Values estimated by a neural network (not first-principles results):

| compound | space group | case | theory | E_vac − EF [eV] |
|---|---|---|---|---|
| (001) Ge1 Nd1 Si1 surface | Imma, No. 74 | - | ML-r2SCAN | 4.49 |
| (101) In1 Ir3 La6 surface | P2_1/m, No. 11 | - | ML-r2SCAN | 2.90 |
| (001) C2 Se1 Th2 surface | C2/c, No. 15 | - | ML-PBEsol | 3.58 |
| (310) Fe1 Ga1 surface | Pm-3m, No. 221 | - | ML-r2SCAN | 4.35 |
| (0001) Ba1 Ca3 Cu2 Y4 surface | R-3m, No. 166 | - | ML-r2SCAN | 2.53 |
| (101) Ba3 Sb4 Zn2 surface | C2/m, No. 12 | - | ML-r2SCAN+rVV10 | 3.52 |
| (100) Cd1 Gd4 Pd1 surface | F-43m, No. 216 | - | ML-r2SCAN | 3.09 |
| Mg3Si7 | Im-3m | (111) surface | ML-r2SCAN | 4.08 |
| (100) Ni2 Sn2 Th1 surface | P4/nmm, No. 129 | - | ML-r2SCAN | 4.14 |
| (110) N1 Zr4 surface | Pm-3m, No. 221 | - | ML-r2SCAN | 3.21 |
| (100) Ba4 Ca3 Sr4 surface | C2/m, No. 12 | - | ML-r2SCAN | 2.47 |
| (100) Mg2 Ni1 P1 surface | Amm2, No. 38 | - | ML-PBEsol | 3.40 |